monoclinic Mg2Ge2As3Sb (C2), Sb vacancy; ML-DD-RSH-CAM (remark: further charges may be stable); transition level above valence band (0/-1) 0.50 eV
cubic elemental iron (Fe) (Im-3m), dilute limit of Al doping; ML-DFT-r2SCAN; heat of solution from its element -0.73 eV
film of Sb on diamond(001); ML-r2SCAN with HSE06 band edges (remark: this method failed a lab check); electron barrier 4.36 eV
aluminum titanium boron oxide glass (Ti/(Al+Ti+B) = 0.22, B/(Al+Ti+B) = 0.07); ML-DFT-r2SCAN (remark: a learned potential made the glass); static dielectric constant 11.3